Estimates for ideal, clean interfaces

TiB2 (0001) [P6/mmm]/TbZn (100) [Pm-3m]; ML-estimated r2SCAN+rVV10; work of separation W_sep: 4.4 J m⁻²
TaO2 (100) [P42/mnm]/BeAl2O4 (101) [Pnma]; ML-estimated r2SCAN+rVV10 (remark: this method failed a lab check: work of separation); work of separation W_sep: 2.3 J m⁻²
TiGa3 (112) [I4/mmm]/Sr3P2O8 (01-15) [R-3m]; ML-estimated r2SCAN+rVV10 (remark: this method failed a lab check: work of separation); work of separation W_sep: 1 J m⁻²
Fm-3m PrH2(110) on F-43m AlP(110); ML-estimated r2SCAN+rVV10 (remark: this method failed a lab check: work of separation); work of separation W_sep: 1.8 J m⁻²